Values estimated by a neural network for known or invented materials (not calculations):

| Compound | Space group | Functional | Electronic contribution to the dielectric constant |
|---|---|---|---|
| Na2Li2B2O5 | Cmcm | ML-r2SCAN | 2.4 |